Predictions of a model fitted to DFT for known or invented materials (not simulated directly).

## K$_{2}$FeP$_{2}$S$_{6}$ (P2$_{1}$/c)
ML-HSE results
ε$_{∞}$: 4.13

## In$_{0.1875}$Al$_{0.5625}$Ga$_{0.25}$As$_{0.875}$P$_{0.125}$/GaAs, pseudomorphic on GaAs(001)
ML-HSE06 + SOC results
remark: this method failed a lab check
conduction band discontinuity ΔE$_{c}$ (positive if higher in GaAs): -0.27 eV

## Ca$_{0.5}$Pb$_{0.5}$ZrO$_{3}$/Na$_{0.5}$Ag$_{0.5}$TaO$_{3}$, pseudomorphic on GdScO$_{3}$(001)
an ML model of a dielectric-dependent hybrid + SOC results
remark: this method failed a lab check
valence band discontinuity ΔE$_{v}$ (positive if higher in Ca$_{0.5}$Pb$_{0.5}$ZrO$_{3}$): 0.70 eV

## orthorhombic Cu$_{3}$Sn (001)/SiC (110) [F$\bar{4}$3m]
ML-r2SCAN+rVV10 results
remark: this method failed a lab check
W$_{sep}$: 2.08 J m⁻²

## ScLaSe$_{3}$ (P$\bar{3}$1m), N at the Se position (NSe)
ML-r2SCAN+rVV10 with HSE06 band edges results
remark: further charges may be stable
(0/-) CTL above the VBM: 0.07 eV

## La2SnSi (Amm2), neutral Si vacancy, Si-rich
ML-r²SCAN results
E$_{form}$: 1.87 eV

## amorphous SiO$_{2}$/HfO$_{2}$ gate stack with 75% V–25% Al oxide dipole layer
ML-r²SCAN results
remark: a learned potential made the glass; this method failed a lab check; the HfO2 is largely crystalline
V$_{t}$ shift: -0.069 V

## MgZnSe$_{2}$ (P$\bar{4}$m2), neutral vacancy on the Mg sublattice (VMg), Mg-rich regime
ML-r2SCAN+rVV10 results
E$_{form}$: 5.40 eV

## Zr2ScZn2Cu4Ni12 (P-6m2), Cu and Ni on each other's sites, charge: 0
ML-r²SCAN results
site-exchange energy for two neighboring atoms: -0.20 eV

## amorphous Ge$_{14}$Te$_{59}$Se$_{27}$
ML-r2SCAN with HSE06's shift results
remark: a learned potential made the glass; this method failed a lab check
predicted E$_{Tauc}$: 0.78 eV

## C (P6$_{3}$/mmc), isolated Se solute atom
ML-r2SCAN+rVV10 results
ΔH$_{sol}$ (elemental solute reference): 6.04 eV

## Cu$_{3}$Au (111) bonded to ZrO$_{2}$ ($\bar{1}$11) (baddeleyite type)
ML-r2SCAN+rVV10 with HSE06 band edges results
φ$_{Bn}$: 1.62 eV

## NbSbO4 (Pna21), W on Nb's site, in the growth that favours it most
ML-r2SCAN with HSE06 band edges results
remark: further charges may be stable
formation energy with the Fermi level at midgap: -0.82 eV

## Ca7GeN6 (Pbcn), neutral N vacancy, N-rich
ML-r²SCAN results
E$_{form}$: 2.68 eV

## C$_{4}$Li$_{3}$N$_{3}$O$_{4}$Zn (Pca2$_{1}$)
ML-r2SCAN+rVV10 results
hole eff. mass: 6.8 mₑ

## HfSb2Ga4 (I4/mmm)
ML-r²SCAN results
K$_{0}$: 74 GPa

## LaCuS$_{2}$ (P2$_{1}$/c)
ML-r2SCAN+rVV10 results
direction-averaged phonon thermal conductivity of the isotopically pure crystal at 300 K from the Boltzmann transport equation with r2SCAN: 1.49 W/m·K

## BaSr$_{7}$Si$_{4}$Se$_{6}$ (P2$_{1}$/m)
ML-HSE06, on the structure from r2SCAN results
ε$_{∞}$ (HSE06): 5.75

## KTa$_{0.75}$Nb$_{0.25}$O$_{3}$/NaSbO$_{3}$, pseudomorphic on SrTiO$_{3}$(001)
an ML model of a dielectric-dependent hybrid + SOC results
remark: this method failed a lab check
conduction band discontinuity ΔE$_{c}$ (positive if higher in NaSbO$_{3}$): -0.80 eV

## cubic CaTe (100)/trigonal Tm$_{2}$O$_{2}$S (0001) stack
ML-r2SCAN+rVV10 with HSE06 band edges results
remark: 4f levels left out
valence band discontinuity ΔE$_{v}$ (positive if higher in CaTe): 1.74 eV

## amorphous Hf61Al34Ta5 oxide
ML-r2SCAN+rVV10 results
remark: a learned potential made the glass
material density: 7.77 g/cm3

## Nb5Pt4Rh (P4/mmm)
ML-r²SCAN results
formation enthalpy: -0.66 eV per atom

## AlAs0.0625P0.9375/Zn0.125Mg0.875Se on GaAs(001)
ML-HSE06 + SOC results
remark: this method failed a lab check
valence band discontinuity ΔE$_{v}$ (positive if higher in AlAs$_{0.0625}$P$_{0.9375}$): 0.88 eV

## Si$_{19}$H$_{16}$BrP (P2$_{1}$)
ML-r2SCAN+rVV10 results
CBM effective mass: 1.29 mₑ

## Rh(111) on V-ended VB2(0001) (aluminium diboride structure)
ML-r2SCAN+rVV10 results
remark: this method failed a lab check
W$_{sep}$: 6.17 J m⁻²

## 2L-CoC$_{2}$N$_{2}$Se$_{2}$
ML-r2SCAN+rVV10 results
remark: this method failed a lab check
work of separation W$_{sep}$: 0.225 J m⁻²

## crystalline MoTaN2 on amorphous Al2O3
ML-r²SCAN results
remark: a learned potential made the glass
unrelaxed W$_{sep}$: 1.25 J m⁻²

## Au$_{5}$Ge (Cmmm)
ML-r²SCAN results
K$_{0}$: 129 GPa

## amorphous Ta$_{33}$Hf$_{33}$Co$_{34}$
ML-r²SCAN results
remark: a learned potential made the glass; the modulus is about 15% above a fully relaxed glass's
tensile modulus: 117 GPa

## Bi (0001) bonded to thortveitite-structured Sc$_{2}$Si$_{2}$O$_{7}$ (111)
ML-r2SCAN+rVV10 results
remark: this method failed a lab check
W$_{sep}$: 0.30 J m⁻²

## Mo$_{2}$O$_{2}$(PO$_{4}$)(P$_{2}$O$_{7}$) (Pmn2$_{1}$)
ML-r2SCAN+U results
hole eff. mass: 6.8 mₑ

## Al$_{2}$NAs (I$\bar{4}$2d)
ML-r²SCAN results
CBM effective mass: 0.30 mₑ